Ti3W gate on a-SiO2 | ML-r2SCAN (remark: a learned potential made the glass; this method failed a lab check) | effective work function: 3.7 eV
monolayer HfS2 on Rh(111) | ML-r2SCAN+rVV10 | unrelaxed work of separation: 1.6 J/m²
tin (Sn) [P63/mmc, No. 194], dilute Zn impurity | ML-r2SCAN | heat of solution from its element: 0.6 eV
Ni2GaMg [P4/mmm] | ML-PBEsol | shear modulus: 50 GPa
Er3OS2F3 [Cc, No. 9], at T = 300 K | ML-r2SCAN | isotopically pure lattice thermal conductivity: 3.0 W/(m K)
interface between Sb(0001) and lithium niobate-type LiNbO3(11−20) | ML-r2SCAN+rVV10 with HSE06 band edges | electron barrier: 1.1 eV
interface between RuAl(110) and sinoite-type Si2N2O(010) | ML-r2SCAN+rVV10 with HSE06 band edges | electron barrier: 4.1 eV
amorphous Si78Sn12N10 oxide | ML-r2SCAN with HSE06's shift (remark: a learned potential made the glass; this method failed a lab check) | estimated Tauc gap: 5.0 eV